Estimated by a model fitted to DFT

Task: estimate the ML-estimated r2SCAN+rVV10 result for P4₂/nmc ZrO₂(100) on a R3̄ MgTiO₃(011̄2) substrate.
Answer: work of separation 2.16 J/m²

Task: estimate the ML-estimated r2SCAN+rVV10 result for Sr-terminated SrMoO₃(001) with an Al(001) overlayer (remark: this method has passed no lab check, and failed one on pairs that react).
Answer: work of separation 0.94 J/m²

Task: estimate the ML-estimated r2SCAN+rVV10 result for Pm3̄m LuMg(100) on a Pm3̄m MgAg(100) substrate.
Answer: work of separation 2.63 J/m²

Q: What does ML-estimated r2SCAN+rVV10 give for Ga(010) on C(111) (diamond structure) (remark: this method failed its lab check)?
A: The work of separation is 1.09 J/m².

Task: estimate the ML-estimated r2SCAN+rVV10 result for Fddd TiSi2(001) on R-3c TeO3(0001) (remark: this method failed a lab check: work of separation).
Answer: work of separation 5.64 J/m²

Q: What does ML-estimated r2SCAN+rVV10 give for P6₃/mmc Hf(0001) on a Cmcm Nb₂B₃(010) substrate?
A: The work of separation is 4.24 J/m².

Q: What does ML-estimated r2SCAN+rVV10 give for R3̄ MgTiO₃(0001) on a P3̄m1 Ag₂BaS₂(0001) substrate?
A: The work of separation is 0.92 J/m².

Q: What does ML-estimated r2SCAN+rVV10 give for P6/mmm TiB₂(0001) on a Pbcn CaNb₂O₆(010) substrate (remark: this method failed a lab check: work of separation)?
A: The work of separation is 2.89 J/m².

Task: estimate the ML-estimated r2SCAN+rVV10 result for Fm3̄m InTe(100) on a P4/mbm Nb₃B₂(110) substrate.
Answer: work of separation 2.55 J/m²

Q: What does ML-estimated r2SCAN+rVV10 give for P6₃/mmc PtSn(101̄0) on a P6₃/mmc Ta₂GaC(0001) substrate?
A: The work of separation is 3.28 J/m².

Task: estimate the ML-estimated r2SCAN+rVV10 result for Fm3̄m CoSi₂(111) on a Pc Ag₂ZnSiS₄(010) substrate (remark: this method failed a lab check: work of separation).
Answer: work of separation 1.13 J/m²

Q: What does ML-estimated r2SCAN+rVV10 give for Pm-3m YAg(110) on I-42d CuInTe2(110) (remark: this method failed a lab check: work of separation)?
A: The work of separation is 1.66 J/m².

Q: What does ML-estimated r2SCAN+rVV10 give for P6₃/mmc TiSe(101̄0) on a P6̄m2 GaSe(0001) substrate (remark: this method failed a lab check: work of separation)?
A: The work of separation is 0.24 J/m².

Task: estimate the ML-estimated r2SCAN+rVV10 result for Fm3̄m Li₂O(111) on a P3̄m1 CaO₂H₂(0001) substrate.
Answer: work of separation 0.64 J/m²

Q: What does ML-estimated r2SCAN+rVV10 give for P6/mmm ScB₂(112̄0) on a Cmcm NiB(010) substrate?
A: The work of separation is 3.81 J/m².

Q: What does ML-estimated r2SCAN+rVV10 give for P6₃/mmc Hf(0001) on a P6̄m2 WC(101̄0) substrate?
A: The work of separation is 5.67 J/m².